Compound  Functional  Remark  Electron tunneling barrier [eV]
amorphous P0.9Sr0.1O1.71N0.43 on InP  ML-r2SCAN with hybrid band edges  a learned potential made the glass; this method failed a lab check  4.56
film of a-ZrO<sub>1.45</sub>N<sub>0.36</sub> on ML MoTe<sub>2</sub>  ML-r2SCAN with hybrid band edges  a learned potential made the glass; this method failed a lab check  1.14
film of a-Al<sub>0.9</sub>Mg<sub>0.1</sub>O<sub>1.45</sub> on GaSb  ML-r2SCAN with hybrid band edges  a learned potential made the glass; this method failed a lab check  2.31
film of a-Hf<sub>0.8</sub>Sr<sub>0.2</sub>O<sub>1.54</sub>N<sub>0.17</sub> on GaN  ML-r2SCAN with hybrid band edges  a learned potential made the glass; this method failed a lab check  1.84